Task: estimate the ML-r²SCAN result for Ag3AlSe6 (P-3m1).
Answer: predicted band gap 0.00 eV

Task: estimate the ML-r2SCAN with HSE06's shift result for a-As–Sb–P–Se (20 at.% As, 40 at.% Sb, 30 at.% P and 10 at.% Se) (remark: a learned potential made the glass; this method failed a lab check).
Answer: predicted E_Tauc 0.35 eV

Q: What does ML-r2SCAN with HSE06 band edges give for TaRu on top of GaSb (001) (remark: this method failed a lab check)?
A: The barrier height Φ_Bn is 0.40 eV.

Q: What does ML-r2SCAN+rVV10 give for sulvanite-type Cu3TaTe4 (100) on top of B2 HoMg (100) (remark: this method failed a lab check)?
A: The W_sep is 2.00 J m-2.